Neural-network predictions for materials that may not exist (not calculations):

Compound  Space group  Theory  Result
Sc2Zn7  Cmcm  ML-r2SCAN  free-carrier plasma frequency 3.7 eV
VWCu2  Ibam  ML-r2SCAN  free-carrier plasma frequency 4.5 eV
La₅Mg₂Te  I4/mcm  ML-r2SCAN  free-carrier plasma frequency 2.0 eV
ZrTi4RuC6  P-6m2  ML-r²SCAN, from the Fermi surface  direction-averaged plasma frequency 3.1 eV
Bi₄Cu₂La₄Pd₂₇Y  P4/mmm  ML-r2SCAN  free-carrier plasma frequency 2.8 eV
Sc3Co8SnIr6Pt2  P3m1  ML-r2SCAN  free-carrier plasma frequency 3.0 eV
CoFe₂RhW  R3̄m  ML-r2SCAN  free-carrier plasma frequency 4.0 eV
Au₄MnTa  R3̄m  ML-r2SCAN  free-carrier plasma frequency 4.4 eV
Ag₂CaLaPd₄Sn₄  F4̄3m  ML-r2SCAN  free-carrier plasma frequency 4.6 eV
Pd₇PtTe₄₈Ti₂₁Zr₃  Cmmm  ML-r2SCAN  free-carrier plasma frequency 1.2 eV
MgSbZr  P6̄2m  ML-r2SCAN  free-carrier plasma frequency 2.3 eV
HfRu₄Zr₃  Pmmm  ML-r2SCAN  free-carrier plasma frequency 4.7 eV
ErZr6Zn2Cd9Fe  P-3m1  ML-r2SCAN  free-carrier plasma frequency 2.4 eV
BaSrNbO4  P63mc  ML-r2SCAN  free-carrier plasma frequency 1.9 eV
KEr6Hg2Ir6Pd19  Immm  ML-r2SCAN  free-carrier plasma frequency 2.9 eV
MnNi₂Pt₉  P4/mmm  ML-r2SCAN  free-carrier plasma frequency 5.3 eV